Estimated by a model fitted to DFT

Within ML-estimated HSE06, Se on O's site next to interstitial Cl in alpha-Al2O3 (R-3c) is found to have an association energy (energy released on pairing) for neutral defects of 0.51 eV.